Compound	Symmetry	Functional	Remark	Result
hexagonal CuAlO$_2$ (10$\bar{1}$0)/tetragonal BaSrTi$_2$O$_6$ (110) [perovskite (100)] interface	-	ML-r²SCAN+rVV10	this method failed a lab check	ideal work of separation 1.04 J/m2
triclinic C$_{26}$H$_{30}$N$_4$S$_4$	P$\bar{1}$	ML-r²SCAN+rVV10	-	predicted energy band gap 2.08 eV